Q: What does ML-HSE06 + SOC give for In0.75Ga0.25As0.75Sb0.25/In0.125Al0.875As on In0.625Al0.375As(001) (remark: this method failed a lab check)?
A: The electron barrier from the first layer into the second is 0.76 eV.